Surrogate-model predictions

Q: What does estimated r²SCAN+rVV10 give for Fm-3m Co2FeSi(111) on Im-3m Na(111)?
A: The work of separation per unit area is 1.62 J/m^2.